Crystal	Theory	Remark	Electron barrier [eV]
Al₀.₆Y₀.₄O₁.₅–monolayer molybdenum disulfide interface	ML-r2SCAN with hybrid band edges	a learned potential made the glass; this method failed a lab check	3.0
amorphous Hf0.7Lu0.3O1.85 on SiGe	ML-r2SCAN with hybrid band edges	a learned potential made the glass; this method failed a lab check	2.2
amorphous La0.8Zr0.2O1.6 on monolayer MoS2	ML-r2SCAN with hybrid band edges	a learned potential made the glass; this method failed a lab check	3.7
InYO₃–InAlAs₂ interface	ML-r2SCAN with hybrid band edges	a learned potential made the glass; this method failed a lab check	-0.1
Nd₀.₆Hf₀.₄O₁.₇–gallium nitride interface	ML-r2SCAN with hybrid band edges	a learned potential made the glass; this method failed a lab check; 4f levels left out	1.7
Sm₀.₆Si₀.₄N₁.₁₃–gallium nitride interface	ML-r2SCAN with hybrid band edges	a learned potential made the glass; this method failed a lab check; 4f levels left out	0.7
amorphous Pr0.8Be0.2O0.85N0.37 on 4H-SiC	ML-r2SCAN with hybrid band edges	a learned potential made the glass; this method failed a lab check; 4f levels left out	-0.4
amorphous Al0.5Si0.5O0.7N0.7 on SiGe3	ML-r2SCAN with hybrid band edges	a learned potential made the glass; this method failed a lab check	2.5
Ti₂Y₂O₇–gallium nitride interface	ML-r2SCAN with hybrid band edges	a learned potential made the glass; this method failed a lab check	1.1
Lu₀.₇Ge₀.₃O₁.₆₅–gallium nitride interface	ML-r2SCAN with hybrid band edges	a learned potential made the glass; this method failed a lab check	1.4
amorphous Zr0.7Nb0.3O2.15 on 4H-SiC	ML-r2SCAN with hybrid band edges	a learned potential made the glass; this method failed a lab check	-0.1
Zr₀.₂Hf₀.₈O₂–In₂AsP interface	ML-r2SCAN with hybrid band edges	a learned potential made the glass; this method failed a lab check	2.9
amorphous Dy0.6Ga0.4O1.5 on monolayer WSe2	ML-r2SCAN with hybrid band edges	a learned potential made the glass; this method failed a lab check; 4f levels left out	1.7
dysprosium oxide–silicon interface	ML-r2SCAN with hybrid band edges	a learned potential made the glass; this method failed a lab check; 4f levels left out	1.5
SiZnO₃–gallium nitride interface	ML-r2SCAN with hybrid band edges	a learned potential made the glass; this method failed a lab check	1.9
Er₀.₆Si₀.₄O₁.₇–InGaAs₂ interface	ML-r2SCAN with hybrid band edges	a learned potential made the glass; this method failed a lab check; 4f levels left out	3.4
Al₀.₅B₀.₅O₁.₂₉N₀.₁₄–4H-SiC interface	ML-r2SCAN with hybrid band edges	a learned potential made the glass; this method failed a lab check	1.9
Ga₂Sn₂O₇–monolayer molybdenum diselenide interface	ML-r2SCAN with hybrid band edges	a learned potential made the glass; this method failed a lab check	-1.3
Ta₀.₆Zn₀.₄O₁.₆₃N₀.₁₈–silicon interface	ML-r2SCAN with hybrid band edges	a learned potential made the glass; this method failed a lab check	0.7
Hf₀.₈Mg₀.₂O₁.₁N₀.₄₇–gallium nitride interface	ML-r2SCAN with hybrid band edges	a learned potential made the glass; this method failed a lab check	1.2
amorphous Sc0.8In0.2O1.5 on GaN	ML-r2SCAN with hybrid band edges	a learned potential made the glass; this method failed a lab check	0.7
Sc₀.₉Er₀.₁O₁.₅–gallium nitride interface	ML-r2SCAN with hybrid band edges	a learned potential made the glass; this method failed a lab check; 4f levels left out	1.7
Ho₀.₈Be₀.₂O₁.₄–monolayer tungsten disulfide interface	ML-r2SCAN with hybrid band edges	a learned potential made the glass; this method failed a lab check; 4f levels left out	3.1